Machine-learning estimates for possibly hypothetical materials (not first-principles results).

ML-DFT (r2SCAN) gives Y2Mn4Ga3Sn [No. 115] a reflectance at a wavelength of 450 nm of 46.5 %. ML-DFT (r2SCAN) predicts that HfNiIrGa [No. 119] has a L* value of 78.8.